Surrogate-model predictions

ML-estimated HSE06 predicts that a complex of the Lu-on-Al substitution and a vacant O site at nearest-neighbour separation in α-Al2O3 (R-3c) (remark: shallow levels aren't counted) has a -1/-2 level relative to the VBM of 7.74 eV.

ML-estimated HSE06 predicts that Cd at a site normally held by Mg adjacent to the C-on-O substitution in periclase (MgO) (remark: shallow levels aren't counted) has a thermodynamic +2/+1 level above the valence band of 2.31 eV.

estimated HSE06 predicts that a H_i interstitial beside Li replacing a Ge atom in rutile GeO2 (remark: shallow levels aren't counted) has a ε(-1/-2) − E_V of 1.43 eV.

surrogate HSE06 gives the Mo_In substitutional defect in the first coordination shell of an extra H atom between lattice sites in bixbyite In2O3 (remark: shallow levels aren't counted) a ε(+3/+2) above the valence band maximum of 1.98 eV.

surrogate HSE06 predicts that the P_O-Y_Zn pair in InGaZnO4 (P2/m) (an ordered alloy) (remark: shallow levels aren't counted) has a transition level above valence band (+4/+2) of 0.99 eV.

surrogate HSE06 predicts that the 1NN complex of W occupying one Hf site with Cu occupying one Hf site in HfZrO4 (Pc) (an ordered alloy) (remark: shallow levels aren't counted) has a E(+2/+1) − E_VBM of 0.64 eV.

ML-HSE06 predicts that a nearest-neighbor pair of an extra, interstitial oxygen atom and a lutetium atom occupying a hafnium site in polar orthorhombic HfO2 (remark: shallow levels aren't counted) has a thermodynamic -1/-3 level above the valence band of 2.47 eV.

ML-estimated HSE06 predicts that interstitial Cl and a single Zn atom replacing Ca side by side in fluorite CaF2 (remark: shallow levels aren't counted) has a ε(+3/+2) above the valence band maximum of 0.3 eV.

estimated HSE06 predicts that Zn replacing an Y atom next to a V_Y vacancy in bixbyite Y2O3 (remark: shallow levels aren't counted) has a transition level above valence band (-2/-3) of 2.22 eV.

ML-estimated HSE06 predicts that I on the Ge sublattice and an interstitial Si atom on neighbouring sites in SiGe, ordered as zinc blende (the real alloy is random) (remark: shallow levels aren't counted) has a 0/-1 charge-state transition energy above the VBM of 1.04 eV.

surrogate hybrid DFT (HSE06) predicts that a defect pair of Si incorporated on the Ga sublattice and a vanadium interstitial defect in beta-Ga2O3 (C2/m) (remark: shallow levels aren't counted) has a (+3/+2) level relative to the valence band maximum of 2.85 eV.

ML-HSE06 gives the Sn-on-Ga substitution directly beside the F_N substitutional defect in wurtzite GaN (P63mc) (remark: shallow levels aren't counted) a ε(+3/+1) − E_V of 1.44 eV.